Estimates for ideal, clean interfaces

{"formula": "ZrGe2(010) (Cmcm) on NbGa3(101) (I4/mmm)", "xc": "ML-estimated r²SCAN+rVV10", "work of separation W_sep [J/m^2]": 2.78}
{"formula": "TiO(001) (C2/m) on Te(10-10) (P3_121)", "xc": "ML-estimated r²SCAN+rVV10", "remark": "this method failed a lab check: work of separation", "work of separation W_sep [J/m^2]": 2.02}
{"formula": "Pd2B(101) (Pnnm) on NdB6(111) (Pm-3m)", "xc": "ML-estimated r²SCAN+rVV10", "work of separation W_sep [J/m^2]": 2.17}
{"formula": "P63/mmc Zr(10-10) on I4/mcm Mo5Si3(100)", "xc": "ML-estimated r²SCAN+rVV10", "work of separation W_sep [J/m^2]": 4.37}
{"formula": "HoRh(111) (Pm-3m) on Er(0001) (P6_3/mmc)", "xc": "ML-estimated r²SCAN+rVV10", "work of separation W_sep [J/m^2]": 3.27}
{"formula": "I4/mmm WSi2(101) on I4/mmm VNi3(101)", "xc": "ML-estimated r²SCAN+rVV10", "work of separation W_sep [J/m^2]": 4.7}
{"formula": "HoHg(111) (Pm-3m) on Ga2O3(0001) (R-3c)", "xc": "ML-estimated r²SCAN+rVV10", "remark": "this method failed a lab check: work of separation", "work of separation W_sep [J/m^2]": 3.39}
{"formula": "Rh(001)/Mo-terminated cubic perovskite-structured SrMoO3(001) interface", "xc": "ML-estimated r²SCAN+rVV10", "remark": "this method has passed no lab check, and failed one on pairs that react", "work of separation W_sep [J/m^2]": 3.01}
{"formula": "SrMg(100) (Pm-3m) on Mn3Ga(001) (I4/mmm)", "xc": "ML-estimated r²SCAN+rVV10", "work of separation W_sep [J/m^2]": 2.09}
{"formula": "LaCd(100) (Pm-3m) on Pt5Se4(001) (P2_1/c)", "xc": "ML-estimated r²SCAN+rVV10", "work of separation W_sep [J/m^2]": 3}
{"formula": "Fm-3m CaF2(111) on P-3m1 CaI2(0001)", "xc": "ML-estimated r²SCAN+rVV10", "work of separation W_sep [J/m^2]": 0.2}
{"formula": "Ta2Ni(110) (I4/mcm) on PrB6(111) (Pm-3m)", "xc": "ML-estimated r²SCAN+rVV10", "work of separation W_sep [J/m^2]": 3.98}